Output of a DFT surrogate for known or invented materials (not first-principles results).

When the (210) surface of NbWReBe (F-43m) is calculated with ML-r2SCAN, the surface energy per unit area is 2.53 J/m².
We ran ML-r2SCAN on the (10-14) Ca2GeAs surface (R-3m, no. 166) and found that its surface energy per unit area is 0.47 J/m².
When the (10-1) Ca2MnAl3 surface (C2, no. 5) is calculated with ML-r2SCAN, the surface energy per unit area is 1.05 J/m².
We ran ML-r2SCAN on the (10-10) CaAl2S2 surface (P63/mmc, no. 194) and found that its surface energy per unit area is 0.62 J/m².